Machine-learning estimates, not calculations

Task: estimate the ML-r2SCAN+rVV10 result for C49 ZrSi₂(001) grown on orthorhombic Ag₂BaSnSe₄(001) (remark: this method failed a lab check: work of separation).
Answer: work of separation 1.1 J/m²

Q: What does ML-r2SCAN+rVV10 give for Pm-3m TlBr(110) on Ibam SiS2(100)?
A: The work of separation is 0.2 J/m².

Task: estimate the ML-r2SCAN+rVV10 result for B2 HoMg(100) grown on fcc Au(100).
Answer: work of separation 3.4 J/m²

Task: estimate the ML-r2SCAN+rVV10 result for Pm-3m LuMg(100) on I-42d ZnSnAs2(100) (remark: this method failed a lab check: work of separation).
Answer: work of separation 2.9 J/m²

Task: estimate the ML-r2SCAN+rVV10 result for K(110) bonded to HfSi(210) (remark: this method has passed no lab check, and failed one on pairs that react).
Answer: work of separation 0.9 J/m²

Q: What does ML-r2SCAN+rVV10 give for hexagonal CdSe(112̄0) grown on rhombohedral Ga₂O₃(011̄2)?
A: The work of separation is 0.9 J/m².

Q: What does ML-r2SCAN+rVV10 give for orthorhombic Sb₂Se₃(100) grown on β-ZrMo₂O₈(001)?
A: The work of separation is 0.3 J/m².

Q: What does ML-r2SCAN+rVV10 give for cubic CaTe(100) grown on tetragonal AgYTe₂(001)?
A: The work of separation is 0.3 J/m².